# Values estimated by a neural network (not calculations)

hafnium cobalt silicide Hf3Co4Si4 in Immm by ML-r2SCAN meta-GGA -> incompressibility 191 GPa